* CaTe(100) [Fm-3m] grown on TmMg(100) [Pm-3m]: ML-r2SCAN+rVV10 (remark: this method failed a lab check) work of separation W_sep 1.14 J m-2
* Cl6 Cs1 Hg1 Mg1 Rb1 in P3_2, #145: ML-r2SCAN r2SCAN-calculated ε_inf 3.06
* Lu2 O2 Se1 in I4/mmm, #139, F_Se: ML-HSE06 (remark: further charges may be stable) E(+/0) - E_VBM 2.62 eV
* AcIr2Al in P63/mmc, neutral Ir vacancy, Ir-rich: ML-r2SCAN E_form 1.34 eV